Learned estimates of DFT results.

Q: What does ML-HSE06 give for SrZn₂As₂(101̄2) surface in P3̄m1, no. 164 (from the bulk band edges)?
A: The ionization energy is 4.00 eV.

Q: What does ML-r2SCAN give for the (011) surface plane of Ca₃V₂O₈ (calcium orthovanadate) in P1̄, no. 2 (from the bulk band edges)?
A: The ionization energy is 6.21 eV.

Task: estimate the ML-r2SCAN+rVV10 result for the (-111) surface of Sr2MnSbP in P1 (from the bulk band edges).
Answer: ionization energy 3.38 eV

Q: What does ML-HSE06 give for Cs₂NaAlF₆(0001) surface in R3̄m, no. 166 (from the bulk band edges)?
A: The ionization energy is 7.36 eV.

Q: What does ML-r2SCAN+rVV10 give for MgHg₃Te₄(001) surface in I4̄2m, no. 121 (from the bulk band edges)?
A: The ionization energy is 5.22 eV.

Q: What does ML-HSE06 give for Fr₂TeSe₂(110) surface in Cmc2₁, no. 36 (from the bulk band edges)?
A: The ionization energy is 4.09 eV.

Q: What does ML-HSE06 give for K₂La₂ZrO₆(130) surface in Cmcm, no. 63 (from the bulk band edges)?
A: The ionization energy is 4.89 eV.

Q: What does ML-HSE06 give for K₂PdSi₅S₁₂(310) surface in I4/mcm, no. 140 (from the bulk band edges)?
A: The ionization energy is 6.07 eV.

Q: What does ML-HSE06 give for Sr₂TiO₃I₂(310) surface in I4/m, no. 87 (from the bulk band edges)?
A: The ionization energy is 6.41 eV.

Task: estimate the ML-HSE06 result for the (10-1) surface of Na2CuP2O7 in C2/c (from the bulk band edges).
Answer: ionization energy 7.62 eV

Task: estimate the ML-r2SCAN+rVV10 result for the (0001) surface of As2Te3 in R-3m (from the bulk band edges).
Answer: ionization energy 4.77 eV

Q: What does ML-HSE06 give for Al₂GeO₄(OH)₂(010) surface in Pna2₁, no. 33 (from the bulk band edges)?
A: The ionization energy is 8.25 eV.

Q: What does ML-HSE06 give for the (310) surface of CaPrCrO4 in Cmc21 (from the bulk band edges) (remark: 4f levels left out)?
A: The ionization energy is 5.38 eV.

Task: estimate the ML-r2SCAN+rVV10 result for Ac(P₂S₆)₂(100) surface in I4₁/a, no. 88 (from the bulk band edges).
Answer: ionization energy 6.44 eV

Task: estimate the ML-r2SCAN result for NiGeF₆(101̄1) surface in R3̄, no. 148 (from the bulk band edges).
Answer: ionization energy 9.77 eV

Q: What does ML-HSE06 give for RaB₄O₇(100) surface in Pnma, no. 62 (from the bulk band edges)?
A: The ionization energy is 6.68 eV.

Q: What does ML-HSE06 give for MgSb₂S₄(101̄1) surface in R3̄m, no. 166 (from the bulk band edges)?
A: The ionization energy is 5.32 eV.

Task: estimate the ML-r2SCAN+rVV10 result for LiMg₄Be₂Si₂GeTe₁₀(111̄) surface in P1̄, no. 2 (from the bulk band edges).
Answer: ionization energy 5.25 eV

Q: What does ML-r2SCAN+U give for Zr₃Ta₂Ni₁₀O₂₁(010) surface in P2₁/c, no. 14 (from the bulk band edges)?
A: The ionization energy is 5.95 eV.

Q: What does ML-r2SCAN give for the (010) surface of Ca2N2At in C2/c (from the bulk band edges)?
A: The ionization energy is 3.13 eV.

Task: estimate the ML-HSE06 result for PaHgS₂O₂(311) surface in C2/m, no. 12 (from the bulk band edges).
Answer: ionization energy 6.06 eV

Q: What does ML-HSE06 give for Tl₂HgTe₂(010) surface in Pbam, no. 55 (from the bulk band edges)?
A: The ionization energy is 4.40 eV.

Q: What does ML-r2SCAN+rVV10 give for NaBa₃US₆(112̄0) surface in R3̄c, no. 167 (from the bulk band edges)?
A: The ionization energy is 3.61 eV.

Task: estimate the ML-HSE06 result for ZnGa₃GeP₅(310) surface in C222₁, no. 20 (from the bulk band edges).
Answer: ionization energy 5.65 eV

Q: What does ML-r2SCAN give for the (001) surface plane of Mn₂SiO₄ (manganese orthosilicate) in I4₁/amd, no. 141 (from the bulk band edges)?
A: The ionization energy is 5.37 eV.

Q: What does ML-r2SCAN give for the (102) surface of BiCuW2O8 in C2/m (from the bulk band edges)?
A: The ionization energy is 5.71 eV.

Q: What does ML-HSE06 give for the (100) surface of Sr3CoN3 in P21/c (from the bulk band edges)?
A: The ionization energy is 2.69 eV.

Q: What does ML-r2SCAN give for the (001) surface of NiSn2H2I2O3 in C222 (from the bulk band edges)?
A: The ionization energy is 5.62 eV.

Task: estimate the ML-HSE06 result for FeIn₂F₉(0001) surface in P3̄m1, no. 164 (from the bulk band edges).
Answer: ionization energy 11.99 eV

Task: estimate the ML-r2SCAN result for GaAl₁₅C₈S₈(111̄) surface in C2, no. 5 (from the bulk band edges).
Answer: ionization energy 5.88 eV

Q: What does ML-HSE06 give for Ba₂Ca₃Si₂N₆(310) surface in C2/m, no. 12 (from the bulk band edges)?
A: The ionization energy is 2.40 eV.

Q: What does ML-HSE06 give for K₂P₃(100) surface in Fmmm, no. 69 (from the bulk band edges)?
A: The ionization energy is 2.88 eV.